Estimates only: a machine-learned model predicted what each named method would give, and no value below is a calculation or measurement. Some random noise has been added.

The ML-estimated r2SCAN+rVV10 number for the interfacial work of separation (both surfaces relaxed, impurity retained by the one that binds it more strongly) of Au(001) on antifluorite-type Li2O(110) with 0.40 ML of Cl between them (remark: this method failed a lab check: a work of adhesion's change between two substrates) is 0.76 J/m2.
Modelling W(110) on Ta-ended tungsten carbide-type TaN(10-12) with H at a dose of 3.5e14 cm^-2 where the two meet (remark: not checked against measurements) with ML-estimated r2SCAN, one finds that the relaxed work of separation is 3.9 J/m².
At the ML-estimated r2SCAN level, the work of separation for Ti-ended Ti3AlC2(0001) (312 MAX structure) covered first with an amount of N equivalent to 1/4 ML and then with Ni(111) (remark: not checked against measurements) is 3.2 J/m2.
Method: ML-estimated r2SCAN; property: work of separation (relaxed, with the impurity staying on whichever surface gives the lower energy); structure: a film of Sn(100) on Si-ended Ti3SiC2(0001) (312 MAX structure) with H at 1.30 monolayer coverage at the interface (remark: not checked against measurements); value: about 0.1 J/m2.
The ML-estimated r2SCAN+rVV10 data give the relaxed separation work for the Ag(001)-on-Ta-ended Ta2AlC(0001) (211 MAX structure) interface carrying Al at a coverage of 0.27 ML (remark: this method has passed no lab check, and failed one on pairs that react) as 3.10 J/m².
Estimated relaxed work of adhesion for the Co(0001)/corundum-type In2O3(01-12) stack with F impurities at 7.9e14 cm⁻² between the layers (remark: this method failed a lab check: a work of adhesion's change between two substrates) (ML-estimated r2SCAN+rVV10): 1.5 J/m2.
The ML-estimated r2SCAN+rVV10 functional places the relaxed work of separation for Au(111) on rhenium trioxide-type ReO3(110) with O at an areal density of 10.1 nm^-2 between them (remark: this method has passed no lab check, and failed one on pairs that react) at about 0.4 J/m².
Using ML-estimated r2SCAN, we find that the interfacial work of separation (both surfaces relaxed, impurity retained by the one that binds it more strongly) for a film of Cu(001) on MgB2(10-11) (aluminium diboride structure) with 3.7e14 C atoms per square centimetre at the interface (remark: not checked against measurements) is 1.9 J/m².
